Surrogate-model predictions

| Formula | Method | Remark | Work of separation [J/m²] |
|---|---|---|---|
| Hf5Te4(110)/AgGaTe2(101) | estimated r²SCAN+rVV10 | this method failed a lab check: work of separation | 0.73 |
| Co2FeSi(111)/PbTe(100) | estimated r²SCAN+rVV10 | this method failed a lab check: work of separation | 2.09 |
| P4/mcc NbTe4(111) on I4/mcm TiSb2(112) | estimated r²SCAN+rVV10 | - | 1.11 |
| P-6m2 NbN(10-11) on Im-3m Ta(110) | estimated r²SCAN+rVV10 | - | 4.62 |